Formula, Theory, Remark, Density [g/cm^3]
"non-crystalline cobalt-tantalum-germanium (79 at.% Co, 16 at.% Ta and 5 at.% Ge)", ML-r2SCAN meta-GGA, a learned potential made the glass, 10.89